Estimated by a model fitted to DFT

the cubic LaCd(100)/trigonal CaMg₂Bi₂(0001) interface was studied in ML-r2SCAN+rVV10 (remark: this method failed a lab check: work of separation), where its work of separation equals 1.4 J/m². the cubic ScAs(100)/NiAs-type RhTe(101̄1) interface was studied in ML-r2SCAN+rVV10, where its work of separation equals 1.6 J/m². the rhombohedral KLaO₂(101̄4)/orthorhombic YCuS₂(101) interface was studied in ML-r2SCAN+rVV10, where its work of separation equals 0.9 J/m². the orthorhombic TiSi(001)/body-centered cubic Li(100) interface was studied in ML-r2SCAN+rVV10, where its work of separation equals 1.8 J/m². the tetragonal PdHg(110)/rhombohedral ZnSnF₆(011̄2) interface was studied in ML-r2SCAN+rVV10 (remark: this method failed a lab check: work of separation), where its work of separation equals 0.4 J/m². Within ML-r2SCAN+rVV10, the tetragonal CuAl₂(110)/cubic BaF₂(111) interface (remark: this method failed a lab check: work of separation) is found to have a work of separation of 0.6 J/m². the Pt₃Sn(111)/Ga-terminated Ti₂GaC(0001) interface was studied in ML-r2SCAN+rVV10 (remark: this method has passed no lab check, and failed one on pairs that react), where its work of separation equals 3.2 J/m². the fcc Cu(100)/cubic Cs₂TeCl₆(110) interface was studied in ML-r2SCAN+rVV10 (remark: this method failed a lab check: work of separation), where its work of separation equals 0.4 J/m². Pm-3m HoTl(111) on Pm-3m Sc3InN(100) was studied in ML-r2SCAN+rVV10, where its work of separation equals 2.3 J/m². Within ML-r2SCAN+rVV10, the orthorhombic Ca₂Si(001)/orthorhombic MoO₃(100) interface is found to have a work of separation of 2.4 J/m². the TiAl3-type NbGa₃(101)/orthorhombic ScGe₂(010) interface was studied in ML-r2SCAN+rVV10, where its work of separation equals 2.5 J/m². the tetragonal HgCdTe₂(001) [zincblende (100)]/cubic perovskite RbCaF₃(100) interface was studied in ML-r2SCAN+rVV10, where its work of separation equals 0.4 J/m². Within ML-r2SCAN+rVV10, the L12 ScRh₃(100)/cubic YSe(100) interface is found to have a work of separation of 3.1 J/m². the Ce(001)/ZnTiO₃(101̄4) interface was studied in ML-r2SCAN+rVV10 (remark: this method failed a lab check: a work of adhesion's change between two substrates), where its work of separation equals 2.3 J/m². the pyrite CuS₂(110)/monoclinic NbSe₃(001) interface was studied in ML-r2SCAN+rVV10, where its work of separation equals 0.5 J/m². Within ML-r2SCAN+rVV10, the Pd(001)/LiTaO₃(101̄0) interface (remark: this method failed a lab check: a work of adhesion's change between two substrates) is found to have a work of separation of 1.1 J/m². Within ML-r2SCAN+rVV10, the anti-ThCr2Si2-type La₂BiO₂(103)/cubic CuI(110) interface (remark: this method failed a lab check: work of separation) is found to have a work of separation of 0.6 J/m². Within ML-r2SCAN+rVV10, the tetragonal Mo₅Si₃(101)/β-Ta₂N(101̄0) interface is found to have a work of separation of 4.9 J/m². Within ML-r2SCAN+rVV10, the Ca(111)/baddeleyite-structured ZrO₂(001) interface (remark: this method failed a lab check: a work of adhesion's change between two substrates) is found to have a work of separation of 1.7 J/m². the CaCu5-type ThIr₅(101̄0)/tetragonal Ca₄As₂O(101) interface was studied in ML-r2SCAN+rVV10 (remark: this method failed a lab check: work of separation), where its work of separation equals 2.2 J/m². the rutile-type IrO₂(100)/monoclinic VS₄(111̄) interface was studied in ML-r2SCAN+rVV10 (remark: this method failed a lab check: work of separation), where its work of separation equals 0.8 J/m². the tetragonal Ta₂B(001)/cubic ThO₂(110) interface was studied in ML-r2SCAN+rVV10 (remark: this method failed a lab check: work of separation), where its work of separation equals 1.4 J/m². Within ML-r2SCAN+rVV10, P3121 GeO2(10-10) on R-3 CaPtF6(01-12) is found to have a work of separation of 1.5 J/m². the orthorhombic LaRh(010)/hexagonal MnBi(101̄0) interface was studied in ML-r2SCAN+rVV10, where its work of separation equals 1.5 J/m². Within ML-r2SCAN+rVV10, the W(110)/GaN(112̄0) interface (remark: this method failed its lab check) is found to have a work of separation of 3.1 J/m². Within ML-r2SCAN+rVV10, the tetragonal Si₃Ge(112) [diamond structure (110)]/tetragonal SrMoO₄(001) interface is found to have a work of separation of 0.8 J/m². Within ML-r2SCAN+rVV10, the monoclinic TiO(001)/hexagonal WC(112̄0) interface is found to have a work of separation of 3.2 J/m². the oP₁₀-CrB₄(101)/tetragonal CuBSe₂(101) interface was studied in ML-r2SCAN+rVV10 (remark: this method failed a lab check: work of separation), where its work of separation equals 1.8 J/m². the tetragonal TiAl(110)/B1 MgO(100) interface was studied in ML-r2SCAN+rVV10 (remark: this method failed a lab check: work of separation), where its work of separation equals 0.7 J/m². I4/mcm Ta5Si3(101) on Fm-3m Au(111) was studied in ML-r2SCAN+rVV10, where its work of separation equals 3.2 J/m². Within ML-r2SCAN+rVV10, the tetragonal Mn₃Ga(001)/cubic ZrB₁₂(111) interface is found to have a work of separation of 5.3 J/m². the rhombohedral RbNdS₂(101̄4)/rhombohedral CaCN₂(011̄2) interface was studied in ML-r2SCAN+rVV10, where its work of separation equals 0.5 J/m².